Surrogate-model predictions

{"formula": "4H-carborundum", "case": "fluorine-aluminum pair (FC–AlC)", "xc": "ML-predicted HSE", "remark": "shallow levels aren't counted", "charge-state transition level (+/0) referenced to the VBM [eV]": 1.46}
{"formula": "m-hafnium dioxide", "case": "selenium-scandium pair (SeO–ScHf)", "xc": "estimated HSE", "remark": "shallow levels aren't counted", "charge-state transition level (5+/3+) referenced to the VBM [eV]": 0.99}